Predictions of a model fitted to DFT for materials that may not exist.

We ran ML-DFT-HSE06 on La on the K site (La<sub>K</sub>) in potassium metatitanate (Cmcm, orthorhombic) (remark: further charges may be stable) and found that its (0/+) level relative to the valence band maximum is 4.74 eV.

When the H interstitial (H<sub>i</sub>) in Ag<sub>2</sub>In<sub>2</sub>TeSe<sub>3</sub> (C2, monoclinic) is calculated with ML-r2SCAN+rVV10 with HSE06 band edges (remark: further charges may be stable), the (0/+) level relative to the valence band maximum is 0.91 eV.

We ran ML-DFT-HSE06 on S on the N site (S<sub>N</sub>) in calcium magnesium nitride (P-3m1, trigonal) (remark: further charges may be stable) and found that its (0/+) level relative to the valence band maximum is 3.30 eV.

When F on the O site (F<sub>O</sub>) in strontium oxide (Fm-3m, cubic) is calculated with ML-DFT-HSE06 (remark: further charges may be stable), the (0/+) level relative to the valence band maximum is 4.84 eV.

We ran ML-DD-RSH-CAM on O vacancy in Zn2Fe2OTe3 (P-4m2) (remark: further charges may be stable) and found that its (0/+) level relative to the valence band maximum is 0.65 eV.

We ran ML-r2SCAN with HSE06 band edges on Cu on Mg's site in MgSO4 (Cmcm) (remark: further charges may be stable) and found that its (0/+) level relative to the valence band maximum is 0.62 eV.

We ran ML-r2SCAN with HSE06 band edges on antisite Zn on the Cu sublattice (Zn<sub>Cu</sub>) in Ba<sub>2</sub>CuZn<sub>2</sub>P<sub>3</sub> (P6<sub>3</sub>/mmc, hexagonal) (remark: further charges may be stable) and found that its (0/+) level relative to the valence band maximum is 0.54 eV.

When Pm on the Cu site (Pm<sub>Cu</sub>) in Cu<sub>2</sub>CdSnSe<sub>2</sub>S<sub>2</sub> (C2, monoclinic) is calculated with ML-DFT-HSE06 (remark: further charges may be stable; 4f levels left out), the (0/+) level relative to the valence band maximum is 0.82 eV.

We ran ML-r2SCAN with HSE06 band edges on antisite As on the Al sublattice (As<sub>Al</sub>) in aluminum arsenide (P6<sub>3</sub>mc, hexagonal) (remark: further charges may be stable) and found that its (0/+) level relative to the valence band maximum is 0.94 eV.

We ran ML-DD-RSH-CAM on Mo on the Pb site (Mo<sub>Pb</sub>) in TiPbO<sub>2</sub>(SeO<sub>3</sub>)<sub>2</sub> (P2<sub>1</sub>/c, monoclinic) (remark: further charges may be stable) and found that its (0/+) level relative to the valence band maximum is 3.60 eV.

We ran ML-DFT-HSE06 on N on the Se site (N<sub>Se</sub>) in GeIrSe (P2<sub>1</sub>, monoclinic) (remark: further charges may be stable) and found that its (0/+) level relative to the valence band maximum is 0.23 eV.

We ran ML-r2SCAN+rVV10 with HSE06 band edges on I on the Te site (I<sub>Te</sub>) in magnesium telluride (P6<sub>3</sub>/mmc, hexagonal) (remark: further charges may be stable) and found that its (0/+) level relative to the valence band maximum is 1.52 eV.

We ran ML-DFT-HSE06 on a Te vacancy defect (Vac<sub>Te</sub>) in ullmannite-type IrBiTe (remark: further charges may be stable) and found that its (0/+) level relative to the valence band maximum is 0.41 eV.

We ran ML-r2SCAN with HSE06 band edges on Cu-site Dy in CuGa2AsSe2 (I-4m2) (remark: further charges may be stable; 4f levels left out) and found that its (0/+) level relative to the valence band maximum is 0.86 eV.

We ran ML-DFT-HSE06 on N on the O site (N<sub>O</sub>) in V<sub>2</sub>Cu<sub>6</sub>Bi<sub>4</sub>O<sub>15</sub> (C2/c, monoclinic) (remark: further charges may be stable) and found that its (0/+) level relative to the valence band maximum is 0.09 eV.

We ran ML-DFT-HSE06 on Si on the N site (Si<sub>N</sub>) in SrMnHfN<sub>3</sub> (P2<sub>1</sub>/m, monoclinic) (remark: further charges may be stable) and found that its (0/+) level relative to the valence band maximum is 0.64 eV.

When antisite Ba on the Zn sublattice (Ba<sub>Zn</sub>) in BaZn<sub>2</sub>(PSe<sub>4</sub>)<sub>2</sub> (P2<sub>1</sub>/c, monoclinic) is calculated with ML-r2SCAN with HSE06 band edges (remark: further charges may be stable), the (0/+) level relative to the valence band maximum is 0.33 eV.

We ran ML-r2SCAN+rVV10 with HSE06 band edges on K on Te's site in KLuTe2 (R-3m) (remark: further charges may be stable) and found that its (0/+) level relative to the valence band maximum is 1.66 eV.

When Pt on the S site (Pt<sub>S</sub>) in Zn<sub>3</sub>NbTe<sub>2</sub>S<sub>2</sub> (Cmm2, orthorhombic) is calculated with ML-r2SCAN with HSE06 band edges (remark: further charges may be stable), the (0/+) level relative to the valence band maximum is 0.24 eV.

We ran ML-DD-RSH-CAM on F vacancy in Ca2SbF (P21/c) (remark: further charges may be stable) and found that its (0/+) level relative to the valence band maximum is 1.07 eV.

We ran ML-DFT-HSE06 on Sb on the Sn site (Sb<sub>Sn</sub>) in tin diselenide (P6<sub>3</sub>/mmc, hexagonal) (remark: further charges may be stable) and found that its (0/+) level relative to the valence band maximum is 0.78 eV.

When vanadium on the Hf site in Hf<sub>3</sub>SnO<sub>8</sub> (P2, monoclinic) is calculated with ML-DFT-HSE06 (remark: further charges may be stable), the (0/+) level relative to the valence band maximum is 2.02 eV.

We ran ML-r2SCAN with HSE06 band edges on Al on the Mg site (Al<sub>Mg</sub>) in MgZn<sub>4</sub>S<sub>5</sub> (P3m1, trigonal) (remark: further charges may be stable) and found that its (0/+) level relative to the valence band maximum is 3.41 eV.

When the Li interstitial (Li<sub>i</sub>) in barium calcium tungstate (I4/m, tetragonal) is calculated with ML-r2SCAN with HSE06 band edges (remark: further charges may be stable), the (0/+) level relative to the valence band maximum is 3.92 eV.

When Mg on the In site (Mg<sub>In</sub>) in Na<sub>2</sub>Ti<sub>3</sub>In<sub>3</sub>CuSe<sub>12</sub> (I-4, tetragonal) is calculated with ML-r2SCAN with HSE06 band edges (remark: further charges may be stable), the (0/+) level relative to the valence band maximum is 0.20 eV.

We ran ML-DD-RSH-CAM on an O vacancy defect (Vac<sub>O</sub>) in AgPb<sub>2</sub>Zn<sub>2</sub>GaW<sub>2</sub>O<sub>12</sub> (Pm, monoclinic) (remark: further charges may be stable) and found that its (0/+) level relative to the valence band maximum is 3.01 eV.

When Ge on In's site in CaIn2O4 (Fd-3m) is calculated with ML-DFT-HSE06 (remark: further charges may be stable), the (0/+) level relative to the valence band maximum is 3.57 eV.

We ran ML-DD-RSH-CAM on Sn on the Sb site (Sn<sub>Sb</sub>) in Na<sub>3</sub>SbO<sub>3</sub> (I-43m, cubic) (remark: further charges may be stable) and found that its (0/+) level relative to the valence band maximum is 1.78 eV.

When Ti on the Te site (Ti<sub>Te</sub>) in TeSe<sub>2</sub> (R-3m, rhombohedral) is calculated with ML-DFT-HSE06 (remark: further charges may be stable), the (0/+) level relative to the valence band maximum is 0.05 eV.

When the H interstitial (H<sub>i</sub>) in cobalt diphosphide (P2<sub>1</sub>/c, monoclinic) is calculated with ML-r2SCAN with HSE06 band edges (remark: further charges may be stable), the (0/+) level relative to the valence band maximum is 0.67 eV.

We ran ML-r2SCAN with HSE06 band edges on Fe on Ni's site in Li2Ni9Si3O16 (Cm) (remark: further charges may be stable) and found that its (0/+) level relative to the valence band maximum is 2.50 eV.

We ran ML-DD-RSH-CAM on N on the O site (N<sub>O</sub>) in BaSm<sub>2</sub>PtO<sub>5</sub> (P4/mbm, tetragonal) (remark: further charges may be stable; 4f levels left out) and found that its (0/+) level relative to the valence band maximum is 1.53 eV.